Predictions of a model fitted to DFT for possibly hypothetical materials

Co6WAs (Fm-3m, no. 225), (331)-oriented surface / ML-r²SCAN / E_vac − EF: 4.55 eV